compound & space group & case & theory & result \\
\hline
trigonal RbPbLaCl6 & P-31c & - & ML-r²SCAN+rVV10 shifted to the HSE06 gap & birefringence at 589 nm 0.06 \\
rhombohedral Y4Ge3O12 & R-3 & V_O[0], in the oxygen-rich limit & ML-r2SCAN & unrelaxed defect formation energy 5 eV \\
tetragonal Y4TiPd5 & P4/mmm & - & ML-r2SCAN & color coordinate L* 76 \\
TlNaS2 & R-3m & - & ML-r²SCAN+rVV10 shifted to the HSE06 gap & RI (long-wavelength limit) 2.7 \\
monoclinic Ca(SeH)2 & Cm & - & ML-HSE06 & clamped-ion polarisability 12 Å³ per formula unit \\
monoclinic Gd2Te4O11 & C2/c & temp. 300 K & ML-r2SCAN & median group velocity vg of the heat carriers 2.2 km/s \\
hexagonal MnPd6Al2 & P-62m & - & ML-r2SCAN & cell volume per atom 15 Å3/atom \\
monoclinic Sc4Ti2Sn3C3 & C2/c & - & ML-r2SCAN & D_calc 5.4 g/cm³ \\